Surrogate-model predictions

| Compound | Symmetry | Case | Theory | Remark | Result |
|---|---|---|---|---|---|
| 3C-SiC | - | interstitial F atom adjacent to Al occupying one Si site | ML-estimated HSE06 | shallow levels aren't counted | position of the 0/-2 level above the VBM 1.48 eV |
| cuprite Cu2O | - | nearest-neighbor pair of lanthanum in place of one copper atom and substitutional arsenic on the oxygen sublattice | ML-predicted HSE06 | shallow levels aren't counted | transition level above valence band (+1/0) 1.82 eV |
| tetragonal SrTiO3 | I4/mcm | nearest-neighbor pair of Zr in place of one Ti atom and C in place of one O atom | ML-estimated HSE06 | shallow levels aren't counted | +4/0 ionization level above the VBM 2.63 eV |
| hafnon, HfSiO4 | - | Fe_Si-Ti_Hf pair | ML-estimated HSE06 | shallow levels aren't counted | E(0/-1) − E_VBM 1.7 eV |
| 2H-AlN | - | nearest-neighbour pair of interstitial Na and the H_i defect | surrogate HSE06 | shallow levels aren't counted | +2/0 level relative to the VBM 2.62 eV |
| B4 ZnO | - | Ta on Zn's site next to interstitial Cu | surrogate HSE06 | shallow levels aren't counted | +4/+3 ionization level above the VBM 1.35 eV |
| wurtzite GaN | - | Ti at a site normally held by Ga with an extra H atom between lattice sites as its nearest neighbour | surrogate HSE06 | shallow levels aren't counted | position of the +2/0 level above the VBM 2.05 eV |
| α-quartz SiO2 | - | V_Si-F_i complex | estimated HSE06 | shallow levels aren't counted | +1/0 charge-state transition energy above the VBM 1.54 eV |
| β-Si3N4 | - | S_N substitution next to a Na_i interstitial | ML-predicted HSE06 | shallow levels aren't counted | energy of the +2/0 transition above the valence band top 3.54 eV |
| zinc-blende GaAs | F-43m | P on the Ga site beside substitutional Cu on the Ga sublattice | ML-HSE06 | shallow levels aren't counted | +1/0 level, VBM-referenced 0.06 eV |
| cubic BN | - | Ga substituting for B in the first coordination shell of F at an interstitial site | surrogate HSE06 | shallow levels aren't counted | +1/0 level relative to the VBM 1.06 eV |
| diamond cubic Si | - | nearest-neighbor pair of a Na interstitial and substitutional Se on the Si sublattice | ML-estimated HSE06 | shallow levels aren't counted | ε(+1/0) referenced to the valence band edge 1.06 eV |
| rutile SnO2 | P42/mnm | extra, interstitial H atom beside substitutional Si on the Sn sublattice | ML-predicted HSE06 | shallow levels aren't counted | +2/+1 level, VBM-referenced 0.01 eV |
| alpha-Al2O3 | R-3c | Ca atom occupying an Al site next to a Mn_i interstitial | estimated HSE06 | shallow levels aren't counted | location of ε(+3/+2) above the valence band edge 0.96 eV |
| monoclinic HfO2 | P21/c | interstitial Co beside Ba replacing a Hf atom | surrogate HSE06 | shallow levels aren't counted | ε(+1/0) above the valence band maximum 1.85 eV |
| diamond | - | complex of a B atom occupying a C site and F on the C site | estimated HSE06 | shallow levels aren't counted | +2/+1 charge-state transition energy above the VBM 0.72 eV |
| 2H-WS2 | P63/mmc | single Al atom replacing W with the Nb-on-W substitution as its nearest neighbour | ML-estimated HSE06 | shallow levels aren't counted | energy of the -1/-2 transition above the valence band top 0.33 eV |
| Hf0.5Zr0.5O2 in hafnia's polar orthorhombic form, with Hf and Zr in alternate (001) planes | - | Al on Hf's site next to Sb on Hf's site | ML-predicted HSE06 | shallow levels aren't counted | thermodynamic charge transition level (+1/0) from the valence band 0.87 eV |
| monoclinic ZrO2 | - | single Be interstitial next to one Cl atom in place of a host O atom | surrogate HSE06 | shallow levels aren't counted | +3/+1 level, VBM-referenced 4.06 eV |
| orthorhombic Si2N2O | - | nearest-neighbour configuration of the F interstitial and Te occupying one O site | ML-HSE06 | shallow levels aren't counted | +1/0 thermodynamic level (from VBM) 1.79 eV |
| alpha-germanium | - | defect pair of a Te substitutional and vanadium at an interstitial site | ML-estimated HSE06 | shallow levels aren't counted | (3+/2+) defect level above the top of the valence band 0.09 eV |
| bixbyite In2O3 | - | Ca replacing an In atom paired with a V_In vacancy | ML-HSE06 | shallow levels aren't counted | +1/0 level, VBM-referenced 0.98 eV |
| InGaZnO4 | P2/m | Co_i defect with the W-on-In substitution as its nearest neighbour, an ordered alloy | ML-estimated HSE06 | shallow levels aren't counted | thermodynamic +2/+1 level above the valence band 2.88 eV |
| β-Ga2O3 | - | B on Ga's site next to In on Ga's site | surrogate HSE06 | shallow levels aren't counted | ε(+1/0) referenced to the valence band edge 0.59 eV |